Estimates, from a fitted model

compound | ML-estimated work function [eV]
BGaP2 5.17
SnPbSe2 4.64
SrB4.5Si1.5 3.81
Ti5SiGe4 4.20
MoH5I3N2O 4.94
LiSmGaF6 5.21